A fitted model's guesses (not first-principles results).

ML-r²SCAN+D3 gives a-Ga91As9 (remark: a learned potential made the glass) a formation energy E_f of -0.57 eV per atom.
ML-r²SCAN+rVV10 with HSE06 band edges predicts that Pb(111) on a LaInO3(001) (orthorhombic perovskite type) substrate has an n-SBH of 1.46 eV.
ML-HSE predicts that C7H4Cl2N4 (P1) has a predicted energy band gap of 4.37 eV.
ML-r²SCAN+rVV10 predicts that non-crystalline (SiO2)0.89(MgO)0.11 (remark: a learned potential made the glass) has an E of 71 GPa.
ML-GGA-PBEsol gives zirconium thallium boride (Zr3Tl2B4) (C2/m) a resistivity ρ at 300 K of 22.1 uOhm cm.
ML-r²SCAN+rVV10 gives non-crystalline Ga26W12Se62 (remark: a learned potential made the glass) a mass density (ρ) of 5.39 g/cm3.
ML-r²SCAN gives HfIr4Pt3 (Immm) a plasma energy of 4.63 eV.
ML-r²SCAN+rVV10 with HSE06 band edges gives ZrSiTe/ML ZrS2 (remark: this method failed a lab check) an n-SBH of 0.29 eV.
ML-r²SCAN predicts that a (100) slab of scandium gallium lanthanum oxide (ScGaLa2O6) (Pna2_1) has a surface energy per unit area of 1.23 J m⁻².
ML-r²SCAN predicts that TlRbTaWO6 (R3m) has a resistivity ρ at 300 K of 29.8 uOhm cm.
ML-r²SCAN+rVV10 gives 2L-CrTe2 (remark: this method failed a lab check) a reversible work of separation per unit interface area of 0.509 J m⁻².
an ML model of the study of adsorption in HSE06 (starting from r²SCAN's structures) gives a (111) slab of lanthanum niobium silicide (La2Nb3Si4) (Pnma) a HSE06-calculated hydrogen adsorption energy ΔE_H of -1.12 eV.
ML-r²SCAN+rVV10 gives non-crystalline silicon magnesium tellurium oxide (Mg/(Si+Mg+Te) = 0.24, Te/(Si+Mg+Te) = 0.17) (remark: a learned potential made the glass) a mass density (ρ) of 3.15 g/cm3.
ML-r²SCAN+rVV10 gives non-crystalline (Al2O3)0.649(SiO2)0.246(B2O3)0.105 (remark: a learned potential made the glass) a mass density (ρ) of 2.92 g/cm3.
ML-r²SCAN gives NdSc(BO3)2 (R-3) an effective mass of a hole (m*_h) of 1.97 mₑ.
ML-r²SCAN with HSE06 band edges gives substitutional manganese on the gold site (MnAu) in gold niobium selenide (Au3NbSe4) (P-43m) (in the growth limit that most favours this defect) (remark: further charges may be stable) an E_form (E_F at midgap) of 0.52 eV.
ML-r²SCAN gives cerium thallium tin telluride (CeTl4Sn2Te2) (Fdd2) (remark: without LO-TO splitting) a top zone-centre optical mode of 147 cm-1.
ML-r²SCAN gives zirconium in platinum at 800 K a grain-boundary segregation free energy ΔG_seg of -0.15 eV.
ML-r²SCAN gives the (100) surface of TmHgS2 (P-4) (remark: 4f levels left out) an IP of 5.81 eV.
ML-r²SCAN with HSE06 band edges predicts that substitutional antimony on the uranium site (SbU) in rubidium calcium uranium telluride (Rb2CaUTe4) (P2/m) (in the growth limit that most favours this defect) (remark: further charges may be stable) has an E_form (E_F at midgap) of 0.57 eV.
ML-r²SCAN+rVV10 gives silver beryllium indium telluride (AgBe2InTe4) (Pmn2_1) an isotope-pure κ_ph at T = 300 K, averaged over directions (BTE, r2SCAN) of 4.2 W/(m·K).
ML-r²SCAN+rVV10 gives C16H18N2O9 (P1) an average electron effective mass of 9.1 mₑ.
ML-r²SCAN predicts that a dilute Nb solute in Zr (P6/mmm) has a solution energy relative to the elemental solute of 0.63 eV.
ML-r²SCAN+rVV10 predicts that F-43m ScNiBi(110) on R-3c Al2O3(0001) (remark: this method failed a lab check) has a work of separation (WoS) of 1.44 J m⁻².